| formula | space group | case | method | remark | result |
|---|---|---|---|---|---|
| P-3c1 Mg4Nb2O9(0001) on Cmc21 ZrGeTe4(010) | - | - | ML-r2SCAN+rVV10 with HSE06 band edges | - | hole barrier from the film into the substrate -1.75 eV |
| amorphous Zr54N20B11C15 at 2.808 g/cm³ | - | - | ML-r2SCAN+rVV10 | a learned potential made the glass | formation energy per atom -0.72 eV per atom |
| CaLa2As2N6(001) surface | I4/mmm | from the bulk band edges | ML-r²SCAN | - | E_vac − E_VBM 2.75 eV |
| RhSn2–ZnSe(110) interface | - | - | ML-r²SCAN | - | interfacial energy σ 0.95 J m⁻² |
| (NRh2)8(AsClF5)(AsF6)7 | Amm2 | - | ML-DD-r2SCANH | - | predicted band gap Eg 3.05 eV |
| AlAsSb (56.25% Sb)/SiGe (25% Ge) heterostructure, strained to GaSb (110) | - | - | ML-HSE06+SOC | this method failed a lab check | electron barrier from the first layer into the second layer -1.14 eV |
| Rh2As2O7 | P21/c | - | ML-r²SCAN | - | low-frequency dielectric constant 9.3 |
| InS | P63/mmc | - | ML-HSE06 | - | predicted band gap Eg 1.65 eV |
| K3SnP7 | P21/m | (010) surface, from the bulk band edges | ML-r²SCAN | - | E_vac − E_VBM 3.29 eV |
| ScNi2–BeTe(110) interface | - | - | ML-r²SCAN | - | interfacial energy σ 0.30 J m⁻² |
| Sc3Mg2Mn6In4C6 | P-3c1 | - | ML-r²SCAN | - | predicted band gap Eg 0.00 eV |
| Mg0.125Zn0.875O/In0.25Al0.75N on Al0.1875Ga0.8125N(0001) | - | - | ML-HSE06+SOC | this method failed a lab check | hole barrier from the first layer into the second layer 0.21 eV |
| MgZnSi2P4 | I-4 | - | ML-r²SCAN | - | r2SCAN-calculated ε_inf 8.6 |
| NaRhGeO4 | P31c | (10-10) surface | ML-r²SCAN | - | surface energy γ 1.46 J m⁻² |
| La(001) on YF3(010) (β-YF3 structure) | - | - | ML-r2SCAN+rVV10 | this method failed a lab check | interface separation energy 0.67 J m⁻² |
| a-Fe0.75Co0.17P0.08 | - | - | ML-r²SCAN | a learned potential made the glass | density ρ 7.62 g cm⁻³ |